Estimates, from a fitted model

Columns: ML-estimated bandgap [eV]; ML-estimated melting point T_m [kelvins]
Sm₀.₉Ce₀.₁AsO₄ | 5.3 1783
Ba₂GeSe₃.₂S₀.₈ | 2.4 1423
PdLuO₃ | 1.2 1819
CoCdZnSbS₆ | 1.7 1033
Yb₀.₉₅Sr₀.₀₅I₃ | 2.5 988
Ru₂IrCa₃O₉ | 0.27 1701
GdIn0.9Bi0.1O3 | 4.1 2083
Cs2NaBiI6 | 1.8 823
Gd₂Ba₆Ge₄Se₁₇ | 2.0 1373
Mn₃Ho₂Ba₃H₃₃ | 2.7 785
BaCu₂Ge₀.₀₉Sn₀.₉₁Se₄ (P3₁) | 1.6 1112
Zn0.78Hg0.22Te | 1.3 1279
Eu₃Ag₂Ge₂Se₇.₉O₀.₁ | 2.0 1168
NaGe2H4Cl7 | 5.5 290
Ni₀.₃₆Cu₀.₆₄Al₂O₄ | 2.7 1874
Sc₂Se₃ | 1.5 1813
CeOF | 3.1 2379
Cs₂Te₀.₈₅Se₀.₁₅ | 3.2 920
SnNaAsSe | 1.2 891
Fe₀.₉Co₀.₁As₂ | 0.21 1281
ZnIn₂Se₂.₄₂Te₁.₅₈ (I4̄2m) | 1.6 1219
ZnAg2SnTe4 | 0.78 964
Na3MoBrO4 | 4.5 1035
TmV2ScO8 | 3.5 1948
Si₀.₇₆Sn₀.₂₄ | 0.8 1167
TiS₀.₇Se₁.₃ | 0.28 1357
BiOBr₀.₂I₀.₈ | 1.7 912
Rb₄P₃S₁₄ | 2.9 744
Y0.3Ho0.7HSe | 1.9 1735
Cu0.55Ga0.69Ge0.31S2 | 2.4 1223
Cr₂K₃P₃O₁₂ | 2.9 1494
Ag₅CsS₃ | 1.3 1042